Surrogate-model predictions

Calculations on a complex of an extra Li atom between lattice sites and the Se-on-O substitution at nearest-neighbour separation in monoclinic HfO2 [P21/c] with surrogate HSE06 (remark: shallow levels aren't counted) yield a thermodynamic +7/+5 level above the valence band of 0.53 eV.